Estimated by a model fitted to DFT

zinc-blende cadmium telluride, complex formed by an In substitutional on Cd and a Br substitutional on Te (In_Cd–Br_Te) by surrogate hybrid DFT (HSE06) (remark: shallow levels aren't counted) → charge-state transition level (+2/0) under the CBM 0.17 eV
cubic boron arsenide (space group No. 216), complex formed by a N substitutional on As and an Al substitutional on B (N_As–Al_B) by ML-estimated hybrid DFT (HSE06) → binding energy (Al_B (q = 0) + N_As (q = -1) → (Al_B-N_As) (q = -1), positive means attraction) 1.1 eV
tetragonal rutile tin dioxide, complex formed by a Na substitutional on Sn and a La substitutional on Sn (Na_Sn–La_Sn) by ML-estimated hybrid DFT (HSE06) (remark: shallow levels aren't counted) → charge-state transition level (-2/-3) referenced to the VBM 1.96 eV
HfO2 (space group Pca21), N on O's site next to N on O's site by ML-predicted hybrid DFT (HSE06) → binding energy (neutral defects, positive means attraction) 1.35 eV
rhombohedral LAO (space group No. 167), interstitial Hf diffusion, q = +2 by surrogate hybrid DFT (HSE06) → migration barrier 1.76 eV
α-quartz SiO2 (space group P3221), Mg on Si's site next to interstitial Cu by ML-predicted hybrid DFT (HSE06) (remark: shallow levels aren't counted) → charge-state transition level (+1/0) referenced to the VBM 2.43 eV
wurtzite gallium nitride (space group No. 186), complex formed by interstitial Ga and a Hf substitutional on Ga (Gaᵢ–Hf_Ga) by estimated hybrid DFT (HSE06) (remark: shallow levels aren't counted) → charge-state transition level (+2/0) referenced to the VBM 2.83 eV
alpha-germanium, complex formed by Cr at an interstitial site and As at a substitutional site (Crᵢ–As_Ge) by ML-hybrid DFT (HSE06) (remark: shallow levels aren't counted) → charge-state transition level (+2/+1) referenced to the VBM 0.3 eV